Estimated by a model fitted to DFT

- MgB2(0001) grown on NaHoS2(0001): ML-predicted r2SCAN+rVV10 (remark: this method failed a lab check: work of separation) work of separation per unit area 0.66 J/m2
- Nb2AlC(0001) grown on Au(111): ML-predicted r2SCAN+rVV10 work of separation per unit area 4.19 J/m2
- BaAl2O4(0001) grown on Mg4Nb2O9(0001): ML-predicted r2SCAN+rVV10 work of separation per unit area 2.96 J/m2
- film of Ca(111) on TaN(11−20) (ε-TaN structure): ML-predicted r2SCAN+rVV10 (remark: this method has passed no lab check, and failed one on pairs that react) interface separation energy 2.22 J/m2
- Im-3m Fe(100) on P63mc CdS(10-10): ML-predicted r2SCAN+rVV10 (remark: this method failed a lab check: work of separation) work of separation per unit area 1.35 J/m2
- TaS3(10-1) grown on Ag3PS4(010): ML-predicted r2SCAN+rVV10 (remark: this method failed a lab check: work of separation) work of separation per unit area 0.3 J/m2
- cubic La(100) grown on MgSc2S4(100): ML-predicted r2SCAN+rVV10 (remark: this method failed a lab check: work of separation) work of separation per unit area 2.09 J/m2
- P6/mmm ScB2(10-11) on F-43m ZnS(110): ML-predicted r2SCAN+rVV10 (remark: this method failed a lab check: work of separation) work of separation per unit area 1.41 J/m2
- CoGa(110) grown on Mg2NF(101): ML-predicted r2SCAN+rVV10 (remark: this method failed a lab check: work of separation) work of separation per unit area 0.92 J/m2
- Os(0001) grown on W2C(101): ML-predicted r2SCAN+rVV10 work of separation per unit area 4.92 J/m2
- Ti5Se4(100) grown on KMgH3(110): ML-predicted r2SCAN+rVV10 (remark: this method failed a lab check: work of separation) work of separation per unit area 0.78 J/m2
- C2/m Sr2Ru3O10(10-1) on I4/mmm ZrAl3(001): ML-predicted r2SCAN+rVV10 work of separation per unit area 4.67 J/m2
- film of Re(0001) on BaO(110) (rock salt type): ML-predicted r2SCAN+rVV10 (remark: this method failed a lab check: a work of adhesion's change between two substrates) interface separation energy 1.36 J/m2
- ZrB2(0001) grown on CuCl(100): ML-predicted r2SCAN+rVV10 (remark: this method failed a lab check: work of separation) work of separation per unit area 2.93 J/m2
- F-43m AlP(100) on P-4m2 InGaP2(112) [zincblende (110)]: ML-predicted r2SCAN+rVV10 work of separation per unit area 1.49 J/m2
- IrGe(001) grown on Rh2O3(010): ML-predicted r2SCAN+rVV10 (remark: this method failed a lab check: work of separation) work of separation per unit area 2.54 J/m2
- VH2(111) grown on Nb5Si3(110): ML-predicted r2SCAN+rVV10 work of separation per unit area 3.24 J/m2
- Fd-3m YPt2(100) on P63mc ZnO(11-20): ML-predicted r2SCAN+rVV10 (remark: this method failed a lab check: work of separation) work of separation per unit area 2.56 J/m2
- Hf(10-11) grown on YMg(110): ML-predicted r2SCAN+rVV10 work of separation per unit area 2.62 J/m2
- TiIr3(111) grown on hexagonal GaN(0001)B: ML-predicted r2SCAN+rVV10 (remark: this method failed a lab check: work of separation) work of separation per unit area 2.9 J/m2
- Pm-3m NdHg(110) on I4/mcm Mo2B(101): ML-predicted r2SCAN+rVV10 work of separation per unit area 3.03 J/m2
- Im-3m Cr(100) on I4/mmm Bi2O2Te(103): ML-predicted r2SCAN+rVV10 (remark: this method failed a lab check: work of separation) work of separation per unit area 2.16 J/m2
- FeNi3(111) grown on ZrSiSe(001): ML-predicted r2SCAN+rVV10 work of separation per unit area 1.58 J/m2
- P-43m Cu3NbSe4(100) on P-43m Cu3VSe4(100): ML-predicted r2SCAN+rVV10 work of separation per unit area 1.26 J/m2
- Au(100) grown on Ta(110): ML-predicted r2SCAN+rVV10 work of separation per unit area 4.25 J/m2
- Imma Zn2SnO4(010) [spinel (110)] on P-4m2 InGaAs2(100) [zincblende (110)]: ML-predicted r2SCAN+rVV10 work of separation per unit area 1.43 J/m2
- I-4 ZnIn2Se4(100) on P63/mmc CuScO2(11-20): ML-predicted r2SCAN+rVV10 work of separation per unit area 0.6 J/m2
- R-3m RbSmS2(0001) on F-43m CuBr(111)A: ML-predicted r2SCAN+rVV10 work of separation per unit area 0.45 J/m2
- Ti3AlC2(0001) grown on V2GaC(0001): ML-predicted r2SCAN+rVV10 work of separation per unit area 4.7 J/m2
- ThRh3(100) grown on LaSeF(10-10): ML-predicted r2SCAN+rVV10 (remark: this method failed a lab check: work of separation) work of separation per unit area 0.9 J/m2
- ThNi2(10-10) grown on ZrMo2O8(001): ML-predicted r2SCAN+rVV10 (remark: this method failed a lab check: work of separation) work of separation per unit area 2.81 J/m2
- tetragonal YSi2(001) grown on PtGe2(101): ML-predicted r2SCAN+rVV10 work of separation per unit area 2 J/m2